Surrogate-model predictions

According to ML-predicted r2SCAN+rVV10, a Co2FeAl (100)/BaWO4 (001) stack (remark: this method failed a lab check: work of separation) has a work of separation of 1.1 J/m².
At the ML-predicted r2SCAN+rVV10 level, a Nb3Au (100)/TcP3 (100) stack (remark: this method failed a lab check: work of separation) shows a work of separation of 3.65 J/m².
At the ML-predicted r2SCAN+rVV10 level, a Zn (0001)/CuAu (101) stack shows a work of separation of 2.09 J/m².
At the ML-predicted r2SCAN+rVV10 level, Fm-3m SnF3(100) on I4/mmm Ca4As2O(001) shows a work of separation of 1.62 J/m².
According to ML-predicted r2SCAN+rVV10, Im-3m W(110) on Pa-3 MgSe2(100) (remark: this method failed a lab check: work of separation) has a work of separation of 2.56 J/m².
According to ML-predicted r2SCAN+rVV10, a WC (11-20)/BaPd (111) stack has a work of separation of 2.63 J/m².
According to ML-predicted r2SCAN+rVV10, a CuCrO2 (1-102)/RuAs2 (101) stack has a work of separation of 1.42 J/m².
According to ML-predicted r2SCAN+rVV10, a ZrH2 (112)/Nb4O5 (100) stack has a work of separation of 4.05 J/m².
At the ML-predicted r2SCAN+rVV10 level, an Ag (100)/BaSnO3 (110) stack (remark: this method failed a lab check: work of separation) shows a work of separation of 1.12 J/m².
According to ML-predicted r2SCAN+rVV10, a TiIr3 (110)/RuO2 (100) stack has a work of separation of 3.42 J/m².
At the ML-predicted r2SCAN+rVV10 level, CuZn (110) in contact with NaTaO3 (001) (orthorhombic perovskite structure) (remark: this method failed a lab check: a work of adhesion's change between two substrates) shows a work of separation of 0.78 J/m².
At the ML-predicted r2SCAN+rVV10 level, a ScAs (100)/Nb (110) stack shows a work of separation of 2.96 J/m².
At the ML-predicted r2SCAN+rVV10 level, R-3m CaCN2(11-20) on P-4m2 AlInAs2(112) [zincblende (110)] shows a work of separation of 0.98 J/m².
According to ML-predicted r2SCAN+rVV10, a Pt3Si (11-1)/Pt (110) stack has a work of separation of 3.83 J/m².
At the ML-predicted r2SCAN+rVV10 level, Hf (0001) in contact with KBr (110) (rock salt structure) (remark: this method failed a lab check: a work of adhesion's change between two substrates) shows a work of separation of 0.73 J/m².
According to ML-predicted r2SCAN+rVV10, P6/mmm AlB2(0001) on Fm-3m Be2C(111) (remark: this method failed a lab check: work of separation) has a work of separation of 1.75 J/m².
According to ML-predicted r2SCAN+rVV10, a Cu2CdGeTe4 (001)/Na3OCl (100) stack has a work of separation of 0.86 J/m².
At the ML-predicted r2SCAN+rVV10 level, Fd-3m LaRh2(100) on P6/mmm YB2(11-20) shows a work of separation of 3.12 J/m².
At the ML-predicted r2SCAN+rVV10 level, a CoAl (111)/RbF (100) stack (remark: this method failed a lab check: work of separation) shows a work of separation of 0.54 J/m².
According to ML-predicted r2SCAN+rVV10, an Ag2BaSnSe4 (001)/hexagonal CdSe (11-20) stack has a work of separation of 0.63 J/m².
At the ML-predicted r2SCAN+rVV10 level, a NiB (110)/Pd4Se (100) stack shows a work of separation of 3.58 J/m².
At the ML-predicted r2SCAN+rVV10 level, a SmRh (100)/Mo5Ge3 (110) stack shows a work of separation of 4.2 J/m².
According to ML-predicted r2SCAN+rVV10, a CaCN2 (01-12)/HfSiO4 (101) stack has a work of separation of 1.56 J/m².
According to ML-predicted r2SCAN+rVV10, Fm-3m MgSe(100) on R-3 Ba2BiSbO6(01-12) has a work of separation of 0.69 J/m².
According to ML-predicted r2SCAN+rVV10, a GaGeTe (0001)/SrZn2P2 (0001) stack has a work of separation of 0.5 J/m².
At the ML-predicted r2SCAN+rVV10 level, P63/mmc Li3P(10-10) on Fd-3m C(111) shows a work of separation of 1.81 J/m².
At the ML-predicted r2SCAN+rVV10 level, a SrTl (110)/Mg3BN3 (10-10) stack (remark: this method failed a lab check: work of separation) shows a work of separation of 1.14 J/m².
At the ML-predicted r2SCAN+rVV10 level, a Pt (100)/Zr3Te (101) stack shows a work of separation of 4.93 J/m².
At the ML-predicted r2SCAN+rVV10 level, I41/amd YSi2(103) on P-3m1 Ta2C(10-10) shows a work of separation of 3.91 J/m².
According to ML-predicted r2SCAN+rVV10, P-4m2 InGaSb2(100) [zincblende (110)] on R-3 CaSnO3(10-14) has a work of separation of 0.71 J/m².
According to ML-predicted r2SCAN+rVV10, Pt (111) in contact with BeO (11−20) (wurtzite structure) (remark: this method failed a lab check: a work of adhesion's change between two substrates) has a work of separation of 0.86 J/m².
At the ML-predicted r2SCAN+rVV10 level, a Ru2Si (010)/Zr (10-10) stack shows a work of separation of 4.5 J/m².